Approximate values: calculated results with some random noise added.

Entry for O diffusing interstitially in aluminum nitride AlN (2- charge state): approximate HSE06 migration barrier within the (0 0 1) plane = 0.89 eV.
As for Ge migration by the vacancy mechanism in Au (Fm-3m, fcc, on Au's site, paired with a vacancy of Au), the highest transition state energy for dopant hopping with approximate r2SCAN comes out at 0.1 eV.
The approximate r2SCAN value of the interfacial segregation energy relative to bulk In₀.₅Ga₀.₅As for N_As at the In₀.₅Al₀.₅As/In₀.₅Ga₀.₅As(001) interface (0.72 x 10^14 cm^-2) is -0.69 eV.
Question: For Be substituting for Ge or Si at the Si₀.₇₅Ge₀.₂₅/Si(110) heterointerface (1.19 x 10^14 cm^-2) (remark: the alloy is an ordered stand-in), what is the energy of the Si-site substitutional defect in the first atomic layer on the Si₀.₇₅Ge₀.₂₅ side, relative to the primary interface site in approximate r2SCAN? Answer: 0.1 eV.
For a vertical BiOCl/GeSe heterostructure of monolayers (remark: this method failed a lab check: barrier for holes), the approximate r2SCAN+rVV10 with HSE06 band edges valence band offset ΔEv (positive if lower in the top layer) is 3.39 eV.
For reference, the approximate r2SCAN highest transition state energy for dopant hopping for migration of the B_C–Vac_C pair in cubic tantalum carbide TaC (Fm-3m, No. 225, rock-salt) is 3.99 eV.
For the complex binding energy for neutral pair from neutral constituents (energy released on pairing) of As replacing Ge paired with an O vacancy defect in tetragonal GeO₂, approximate HSE06 yields about 1.06 eV.
As for the interface of AlAs₀.₈₁₂₅P₀.₁₈₇₅ with AlAs₀.₅₆₂₅P₀.₄₃₇₅ on a (001) GaAs substrate, the valence band offset ΔEv (positive if lower in the second layer) with approximate HSE06 + spin-orbit coupling comes out at about 0.18 eV.
We report the approximate HSE06 complex binding energy for neutral pair from neutral constituents (energy released on pairing) for C replacing Si paired with P replacing Si in zincblende SiGe (ordered alloy) (remark: C_Si–P_Si(+1) can rearrange into a lower defect; C_Si(0) can rearrange into a lower defect; P_Si(+1) can rearrange into a lower defect) as -0.39 eV.
Q: What is the approximate dielectric-dependent hybrid + spin-orbit coupling valence band offset ΔEv (positive if lower in the second layer) for the interface of Sr₀.₅Pb₀.₅Zr₀.₂₅Ge₀.₇₅O₃ with PbTiO₃ on a (001) Sr₀.₅Pb₀.₅Zr₀.₂₅Ge₀.₇₅O₃ substrate? A: -0.11 eV.
With exchange and correlation described by approximate HSE06, the migration barrier within the (1 0 0) plane for O diffusing interstitially in orthorhombic yttrium fluoride YF₃ (Pnma, No. 62, orthorhombic, 2- charge state) is about 1.3 eV.
Turning to Al₃Ru on a-SiO₂ (remark: a learned potential made the glass), the approximate r2SCAN unrelaxed work of separation amounts to 0.37 J/m2.
The approximate r2SCAN+rVV10 result for the unrelaxed work of separation W_sep of the TiSe₂–WSSe monolayer (Se side down) interface is 0.35 J/m2.
According to approximate r2SCAN, the interfacial segregation energy relative to bulk In₀.₅Al₀.₅As for an interstitial fluorine atom at the interface of In₀.₅Al₀.₅As grown on (001)-oriented In₀.₅Ga₀.₅As (0.72 x 10^14 cm^-2) equals -0.1 eV.
The short answer is that the approximate HSE06 complex binding energy for (Be_In–Mg_In)⁻² from Be_In⁻¹ + Mg_In⁻¹ (energy released on pairing) for Be replacing In paired with Mg replacing In in indium phosphide InP is -0.18 eV.
For S replacing As paired with a Ga vacancy defect in gallium arsenide GaAs (remark: v_Ga can rearrange into a lower defect), the complex binding energy for neutral pair from neutral constituents (energy released on pairing) at the approximate HSE06 level of theory is 1.85 eV.
With the approximate r2SCAN+rVV10 with HSE06 band edges functional, the n-type Schottky barrier height for Tm(0001) (P6₃/mmc) on a SnS₂(0001) (P-3m1) substrate (remark: this method failed a lab check: a barrier's change between two metals on one substrate; 4f levels left out) works out to 0.9 eV.
